Estimated by a model fitted to DFT

When Si on Al's site next to interstitial Be in α-Al2O3 is calculated with ML-predicted HSE06, the binding energy associated with Si_Al(-3) + Be_i(0) → Si_Al–Be_i(-3) is 2.13 eV.
When a nearest-neighbor pair of a C atom at an interstitial site and Mn in place of one Ga atom in wurtzite GaN (P63mc) is calculated with estimated HSE06, the defect-pair binding energy for Mn_Ga(-1) + C_i(0) → Mn_Ga–C_i(-1) is 0.96 eV.
We ran ML-predicted HSE06 on a nearest-neighbor pair of a Si atom occupying a C site and a Mo_C substitution in 4H-SiC (P63mc) and found that its charge-conserving binding energy for Mo_C(-1) + Si_C(0) → Mo_C–Si_C(-1) is 0.16 eV.
When Al on Hf's site next to Nb on Hf's site in polar orthorhombic HfO2 is calculated with ML-estimated HSE06, the stabilization energy of the pair in Al_Hf(-1) + Nb_Hf(-5) → Al_Hf–Nb_Hf(-6) is -0.25 eV.
When an extra Co atom between lattice sites and As substituting for Si side by side in diamond cubic Si (Fd-3m) is calculated with ML-estimated HSE06, the charge-conserving binding energy for As_Si(+1) + Co_i(0) + e⁻ → As_Si–Co_i(0) is 0.22 eV.